Machine-learning estimates, not calculations

[estimated HSE06 hybrid DFT] InGaZnO4 (P2/m), nearest-neighbor Re_In–F_i pair, ordered alloy phase: binding energy (positive if they attract) (Re_In(+4) + F_i(-1) → Re_In–F_i(+3)) = 1.44 eV
[estimated HSE06 hybrid DFT] GaN, nearest-neighbor V_N–Co_i pair: binding energy (positive if they attract) (v_N(-1) + Co_i(+1) → v_N–Co_i(0)) = 2.08 eV
[estimated HSE06 hybrid DFT] Ge, nearest-neighbor B_Ge–N_i pair: binding energy (positive if they attract) (B_Ge(-1) + N_i(+1) → B_Ge–N_i(0)) = 1.07 eV
[ML-HSE06 hybrid DFT] HfZrO4 (Pc), W on Hf's site next to a vacancy of Hf, an ordered alloy (remark: shallow levels aren't counted): transition level above valence band (+2/+1) = 1.04 eV
[ML-estimated HSE06 hybrid DFT] argutite (GeO2), nearest-neighbor W_Ge–Fe_i pair: binding energy (positive if they attract) (W_Ge(0) + Fe_i(0) → W_Ge–Fe_i(0)) = 0.75 eV
[ML-HSE06 hybrid DFT] 4H-SiC (P6_3mc), nearest-neighbor Bi_Si–Mg_Si pair: binding energy (positive if they attract) (between neutral defects) = 2.53 eV
[ML-predicted r2SCAN meta-GGA] GaAs (F-43m), Si migration by the interstitial mechanism, zinc-blende, charge -2: migration barrier = 0.89 eV
[ML-estimated HSE06 hybrid DFT] CdTe, nearest-neighbor P_Te–Fe_i pair (remark: shallow levels aren't counted): transition level above valence band (0/-1) = 1.33 eV
[ML-HSE06 hybrid DFT] α-quartz SiO2 (P3_221), nearest-neighbor Fe_i–K_i pair: binding energy (positive if they attract) (Fe_i(+2) + K_i(+1) → Fe_i–K_i(+3)) = -1.48 eV
[ML-estimated HSE06 hybrid DFT] ZnO, diffusion of the As_O-V_O complex, -1 charge state: migration barrier = 3.05 eV
[ML-HSE06 hybrid DFT] Si, nearest-neighbor Fe_Si–N_Si pair (remark: shallow levels aren't counted): transition level above valence band (0/-1) = 0.86 eV
[estimated HSE06 hybrid DFT] rutile SnO2, nearest-neighbor Ca_Sn–Zn_Sn pair (remark: shallow levels aren't counted): transition level above valence band (-3/-4) = 2.61 eV
[ML-estimated HSE06 hybrid DFT] C (Fd-3m), Au on C's site next to interstitial F (remark: shallow levels aren't counted): transition level above valence band (0/-1) = 1.79 eV
[ML-predicted HSE06 hybrid DFT] monoclinic HfO2 (P21/c), Ta on Hf's site next to interstitial Cu: binding energy (positive if they attract) (Ta_Hf(0) + Cu_i(0) → Ta_Hf–Cu_i(0)) = 0.66 eV
[estimated HSE06 hybrid DFT] monoclinic ZrO2 (P21/c), Hf on Zr's site next to S on O's site: binding energy (positive if they attract) (Hf_Zr(0) + S_O(-1) → Hf_Zr–S_O(-1)) = 0.06 eV
[ML-HSE06 hybrid DFT] tetragonal SrTiO3 (I4/mcm), Hf on Sr's site next to Se on O's site: binding energy (positive if they attract) (Fermi level at mid-gap) = 0.28 eV
[ML-predicted HSE06 hybrid DFT] AlN, nearest-neighbor Be_Al–La_Al pair: binding energy (positive if they attract) (Be_Al(-1) + La_Al(0) → Be_Al–La_Al(-1)) = 0.33 eV
[estimated r2SCAN meta-GGA] Ga2O3 (C2/m), interstitial W (W_i) diffusion, β-phase, +4 charge state: migration barrier = 1.31 eV
[ML-r2SCAN meta-GGA] WSe2 (P63/mmc), Mo migration by the interstitial mechanism, bulk 2H, charge +1: migration barrier = 1.35 eV
[estimated r2SCAN meta-GGA] MgO, interstitial C (C_i) diffusion, -2 charge state: migration barrier = 2.16 eV
[ML-estimated HSE06 hybrid DFT] hafnon (HfSiO4), nearest-neighbor Ga_Si–Si_Hf pair: binding energy (positive if they attract) (Ga_Si(0) + Si_Hf(+1) → Ga_Si–Si_Hf(+1)) = 1.06 eV
[estimated HSE06 hybrid DFT] alpha-Al2O3 (R-3c), nearest-neighbor Li_Al–O_i pair: binding energy (positive if they attract) (Li_Al(0) + O_i(+1) → Li_Al–O_i(+1)) = 1.85 eV
[surrogate HSE06 hybrid DFT] InP, nearest-neighbor As_In–Mg_In pair (remark: shallow levels aren't counted): transition level above valence band (+1/0) = 0.87 eV
[ML-estimated HSE06 hybrid DFT] hexagonal BN, nearest-neighbor Ti_B–V_N pair: binding energy (positive if they attract) (between neutral defects) = 4.08 eV
[ML-predicted r2SCAN meta-GGA] Cu2O (Pn-3m), interstitial Ti (Ti_i) diffusion, cuprite, +2 charge state: migration barrier = 0.86 eV
[ML-r2SCAN meta-GGA] La2O3 (P-3m1), interstitial Mg (Mg_i) diffusion, hexagonal, neutral: migration barrier = 1.21 eV
[ML-predicted HSE06 hybrid DFT] 2H-WS2, nearest-neighbor Lu_W–Mn_W pair (remark: shallow levels aren't counted): transition level above valence band (0/-1) = 0.91 eV
[ML-r2SCAN meta-GGA] ZnTe (F-43m), Hf migration by the interstitial mechanism, zinc-blende, charge +2: migration barrier = 1.52 eV
[ML-HSE06 hybrid DFT] zinc-blende AlAs (F-43m), Be on Al's site next to interstitial F: binding energy (positive if they attract) (Fermi level at the conduction band's bottom) = -0.41 eV
[estimated HSE06 hybrid DFT] beta-Si3N4, nearest-neighbor Re_Si–Ti_Si pair (remark: shallow levels aren't counted): transition level above valence band (-1/-2) = 4.68 eV
[ML-estimated HSE06 hybrid DFT] CuAu-I ordered InGaAs2 (P-4m2), nearest-neighbor S_As–Ta_Ga pair, ordered alloy phase: binding energy (positive if they attract) (S_As(+1) + Ta_Ga(+1) → S_As–Ta_Ga(+2)) = -0.21 eV
[ML-estimated r2SCAN meta-GGA] Ir (Fm-3m), Ge migration by the vacancy mechanism, fcc, on Ir's site, paired with a vacancy of Ir: migration barrier = 2.12 eV